{"compound": "In0.4375Ga0.5625As0.375Sb0.625/InP on GaAs(001)", "method": "ML-HSE06 + SOC", "remark": "this method failed a lab check", "hole barrier from the first layer into the second [eV]": 1.24}
{"compound": "AgMgNb2O7", "space_group": "C2", "system": "at 300 K", "method": "ML-DFT-r2SCAN", "isotopically pure lattice thermal conductivity [W/(m K)]": 2.15}
{"compound": "orthorhombic PtF4 (110)/cubic Ge (111) interface", "method": "ML-r²SCAN+rVV10 with HSE06 band edges", "valence offset (film less substrate) [eV]": -1.84}
{"compound": "IrNb3S6", "space_group": "P6_322", "system": "neutral S-site vacancy (V_S), S-rich", "method": "ML-DFT-r2SCAN", "formation energy [eV]": 3.46}
{"compound": "Tl3TaSeS3", "space_group": "R3m", "method": "ML-HSEsol", "predicted band gap [eV]": 2.80}
{"compound": "non-crystalline Ge0.53In0.41Te0.06Ox", "method": "ML-r²SCAN+rVV10", "remark": "a learned potential made the glass", "density [g/cm³]": 5.44}
{"compound": "Fd-3m CoAl2O4(110) on Cmc21 Bi2SiO5(100)", "method": "ML-r²SCAN+rVV10", "remark": "this method failed a lab check", "work of separation [J/m²]": 2.31}
{"compound": "NaPdBr4(11-1) surface", "space_group": "P2_1/c", "method": "ML-r²SCAN+rVV10", "ionization energy [eV]": 6.76}
{"compound": "ZnxCd1−xSe (x = 0.1875)/ZnSe heterostructure, pseudomorphic on Cd0.375Mg0.625S0.125Se0.6875Te0.1875(001)", "method": "ML-HSE06 + SOC", "remark": "this method failed a lab check", "electron barrier from the first layer into the second [eV]": 0.48}
{"compound": "Ca6P2N", "space_group": "P21/c", "system": "(100) surface", "method": "ML-r²SCAN+rVV10", "work function [eV]": 2.76}
{"compound": "hexagonal Mg (10-10)/orthorhombic Sr2In2O5 (100) stack", "method": "ML-r²SCAN+rVV10 with HSE06 band edges", "remark": "this method failed a lab check", "electron barrier [eV]": 0.04}
{"compound": "non-crystalline Se0.76Sb0.17Sc0.07", "method": "ML-DFT-HSE06", "remark": "a learned potential made the glass", "predicted gap without tail states [eV]": 1.62}
{"compound": "kesterite-type Cu2ZnGeTe4 (001)/tetragonal MgF2 (110) interface", "method": "ML-r²SCAN+rVV10 with HSE06 band edges", "valence offset (film less substrate) [eV]": 6.33}
{"compound": "YCr2In3Te6", "space_group": "C2/m", "method": "ML-r²SCAN+rVV10", "shear modulus [GPa]": 22.3}
{"compound": "non-crystalline bismuth gallium oxide (Ga/(Bi+Ga) = 0.05)", "method": "ML-r²SCAN+rVV10", "remark": "a learned potential made the glass", "formation energy [eV/atom]": -1.30}
{"compound": "Tl(0001) on Ga2O3(0001) (corundum structure)", "method": "ML-r²SCAN+rVV10", "remark": "this method failed a lab check", "work of separation [J/m²]": 0.81}
{"compound": "AlxGa1−xAs (x = 0.5)/InxAl1−xP (x = 0.25) heterostructure, pseudomorphic on AlAs(001)", "method": "ML-HSE06 + SOC", "remark": "this method failed a lab check", "hole barrier from the first layer into the second [eV]": 0.54}
{"compound": "BiAs3O9(10-2) surface", "space_group": "P2_1/m", "method": "ML-r²SCAN+rVV10", "surface energy [J/m2]": 0.62}
{"compound": "BaSi3(10-10) surface", "space_group": "P6_3/mmc", "method": "ML-RPBE", "adsorption energy of OH by RPBE [eV]": -0.89}
{"compound": "pyrite-type PdAs2 (100) grown on hexagonal ZnO (11-20), fit 2", "method": "ML-r²SCAN+rVV10", "remark": "this method failed a lab check", "work of separation [J/m²]": 1.00}
{"compound": "Zr2W3In(331) surface", "space_group": "P4_332", "method": "ML-DFT-r2SCAN", "surface energy [J/m2]": 2.34}
{"compound": "Cu9Ga2Ge", "space_group": "P4/mmm", "method": "ML-DFT-r2SCAN", "plasma frequency [eV]": 7.84}
{"compound": "Sr3ZnAs2O9", "space_group": "P-3m1", "method": "ML-r²SCAN, quasi-harmonic to first order", "mean linear thermal expansion at 300 K by r2SCAN [10⁻⁶/K]": 13.5}
{"compound": "PtAu5Zn2(041) surface", "space_group": "Pbam", "method": "an ML model of the study of adsorption in HSE06 (starting from r²SCAN's structures)", "adsorption energy of OH by HSE06 [eV]": 0.56}
{"compound": "Rh2AuSi3", "space_group": "P4/mmm", "method": "ML-DFT-r2SCAN", "plasma frequency [eV]": 5.35}
{"compound": "Ca2TiO2S2", "space_group": "P2/m", "method": "ML-DFT-r2SCAN", "remark": "without LO-TO splitting", "highest zone-center phonon frequency [cm-1]": 705}
{"compound": "ScB12 on Si(110)", "method": "ML-r²SCAN with HSE06 band edges", "remark": "this method failed a lab check", "electron barrier [eV]": 0.45}
{"compound": "P-AuBr (001)/trigonal SiO2 (10-10) interface", "method": "ML-r²SCAN+rVV10 with HSE06 band edges", "valence offset (film less substrate) [eV]": 3.61}
{"compound": "LiCaV3W2O10", "space_group": "P-31m", "method": "ML-r²SCAN+U", "hole mass [m_e]": 6.5}
{"compound": "Sr4Nb2O9", "space_group": "P6_3/m", "method": "ML-DFT-r2SCAN", "hole mass [m_e]": 7.7}
{"compound": "MgCd4S5", "space_group": "I-4", "system": "In on Cd's site", "method": "ML-DFT-HSE06", "remark": "further charges may be stable", "transition level above valence band (+1/0) [eV]": 2.56}
{"compound": "Ni2ZnF", "space_group": "P4/mmm", "method": "ML-DFT-r2SCAN", "formation energy [eV/atom]": -0.64}